Estimates for ideal, clean interfaces

Pnnm PtGe2(110) on Pm-3m YAg(110) was studied in ML-predicted r²SCAN+rVV10, where its work of separation equals 2.2 J/m². Within ML-predicted r²SCAN+rVV10, VTc(111) [Pm-3m] on a LaNi2(100) [Fd-3m] substrate is found to have a work of separation of 3.7 J/m². Fm-3m LaP(100) on F-43m CdS(100) was studied in ML-predicted r²SCAN+rVV10, where its work of separation equals 1.2 J/m². Within ML-predicted r²SCAN+rVV10, P-3m1 SiTe2(01-11) on Cmce BaSiN2(010) (remark: this method failed a lab check: work of separation) is found to have a work of separation of 0.5 J/m². Within ML-predicted r²SCAN+rVV10, Th(110) [Fm-3m] on a NiGe(011) [Pnma] substrate is found to have a work of separation of 3.1 J/m². Cu3Au(111) on TiSi(110) (FeB structure) was studied in ML-predicted r²SCAN+rVV10 (remark: this method has passed no lab check, and failed one on pairs that react), where its work of separation equals 2.8 J/m². Within ML-predicted r²SCAN+rVV10, TiSb2(110) [I4/mcm] on a GeO2(110) [P42/mnm] substrate (remark: this method failed a lab check: work of separation) is found to have a work of separation of 1 J/m². Pnnm Pd2B(010) on Pm-3m HoHg(110) was studied in ML-predicted r²SCAN+rVV10, where its work of separation equals 2.9 J/m².